* amorphous Si-Al-Ta-Y-O (cation ratio Si:Al:Ta:Y = 33:31:31:5): ML-r2SCAN (remark: a learned potential made the glass) ΔE$_f$ -3.02 eV atom⁻¹
* tetragonal Ta$_2$Co$_2$GeSb (I$\bar{4}$2d, tetragonal): ML-r2SCAN+rVV10, quasi-harmonic to first order average linear CTE at 300 K (r2SCAN) 6.9 ppm/°C
* Fe3PtN (P4/mmm): ML-r2SCAN bare plasma frequency ω$_{pl}$ 3.70 eV
* Hf (0001)/KCl (110) stack: ML-r2SCAN+rVV10 with HSE06 band edges Schottky barrier height for electrons 1.49 eV